Estimates, from a fitted model

For each compound: ML-estimated band gap [eV]; ML-estimated volume per atom V₀ [Å³ per atom]
NaBi(MoO4)2 is 2.95 13.60
V0.05Ta1.95PdSe2S4 is 0.76 20.0
Cs0.4K1.6PtI6 is 1.33 38.9
LiGa0.8Al0.2Te2 is 2.12 29.0
BaBiO2(NO3) is 3.09 16.03
HFe2AuO4 is 1.68 10.76
LaSmCr1.96Fe0.04O8 is 1.36 14.24
In1.81Zn0.19O3 is 3.56 12.78
NaCl0.92I0.08 is 7.56 23.7
B0.99Bi0.01 (I4/mmm) is 1.48 7.76
RbCdAsSe3 is 1.94 30.1
HAgAs2O6 (P21/c) is 3.27 12.19
Lu2CuO4 is 1.64 11.93
FeTe20H6Se6 is 0.93 26.2
Zn1.02Cu2.06Si0.205Ge0.57Se4S0.205 is 1.43 21.5
In0.9Ga0.1Bi0.0318As0.9682 is 0.41 27.6
HgCsP0.6As0.4S4 is 2.78 28.1
EuGdO3 is 3.67 14.67
BSeBr is 3.01 26.2
Mn3FeS4Cl is 1.82 20.1
RbAg2P is 1.45 27.7
Rb2.92Na0.08As7 is 1.50 33.8
Rb3.2Cs0.8Ta2S11 is 2.43 28.5
Ag2In2Te3S is 1.15 30.3
Gd0.01Sm0.99TbS3 is 2.11 22.6
Mo3H15B3S4N3 is 3.32 10.84
Sc2TeSe1.2S0.8O10 is 4.50 14.23
Ge0.5Sn0.5S is 1.37 22.6
NaYbP2S5.95Se0.05 is 1.83 22.0
SnP2Se7 is 1.64 26.9
Eu0.02Ba0.98Li2SnSe4 is 2.15 26.7
Ca1.324Ba0.4H2.447Cl (P-3m1) is 3.53 16.31